# Output of a DFT surrogate for possibly hypothetical materials

β-AlIn0.25Ga0.75O3/β-Al0.5In0.25Ga1.25O3 on β-Al0.75Ga1.25O3(−201) was studied in an ML model of a dielectric-dependent hybrid with spin–orbit coupling (remark: this method failed a lab check), where its E_v(β-AlIn₀.₂₅Ga₀.₇₅O₃) - E_v(β-Al₀.₅In₀.₂₅Ga₁.₂₅O₃) equals -0.20 eV. Hg-site Li in Ag₂HgGeS₄ in Pc (in the growth limit that most favours this defect) was studied in ML-r²SCAN with HSE06 band edges (remark: further charges may be stable), where its ΔH_f (E_F = E_VBM + E_g/2) equals 0.15 eV. Within ML-DFT-r2SCAN, Ca₁₀Dy₂Sc₃S₁₅ in P3̄m1 is found to have a shear modulus μ of 50 GPa. Within ML-r²SCAN+rVV10, Ca₃Al₂S₆ in I4/mmm is found to have an isotopically pure average lattice thermal conductivity at 300 K (r2SCAN, BTE) of 2.89 W/(m·K).